Estimated by a model fitted to DFT

compound & theory & remark & result \\
\hline
P63/mmc PdTe(0001) on Pnma Cd2GeAs4(100) & ML-estimated r²SCAN+rVV10 & this method failed a lab check: work of separation & work of interfacial separation 1.26 J m⁻² \\
Os(0001) on SiC(10−10) (4H structure) & ML-estimated r²SCAN+rVV10 & this method failed its lab check & work of separation (WoS) 3.39 J m⁻² \\
RbSmO$_2$(10$\bar{1}$4) with a CoPt(001) overlayer & ML-estimated r²SCAN+rVV10 & this method failed a lab check: work of separation & work of interfacial separation 1.19 J m⁻² \\
CaMoO$_4$(001) with a ZnGeN$_2$(010) overlayer & ML-estimated r²SCAN+rVV10 & - & work of interfacial separation 1.7 J m⁻² \\